Estimates for ideal, clean interfaces

* Hf(0001) on ZrC(110) (rock salt structure): surrogate r2SCAN+rVV10 (remark: this method has passed no lab check, and failed one on pairs that react) work of separation (WoS) 4.5 J/m2
* monoclinic TaSb2 (10-1) deposited on trigonal PtSe2 (0001): surrogate r2SCAN+rVV10 work of interfacial separation 0.4 J/m2
* CaWO4 (001) covered by Ta (110): surrogate r2SCAN+rVV10 (remark: this method failed a lab check: a work of adhesion's change between two substrates) work of separation (WoS) 1.7 J/m2
* P-6m2 MoP(10-11) on P63/mmc TaS2(0001): surrogate r2SCAN+rVV10 work of interfacial separation 1.7 J/m2